Estimated by a model fitted to DFT

estimated r2SCAN+rVV10 predicts that cubic Al (110) grown on orthorhombic Ba2ZnAs2 (010) (remark: this method failed a lab check: work of separation) has a work of separation per unit area of 0.85 J/m^2.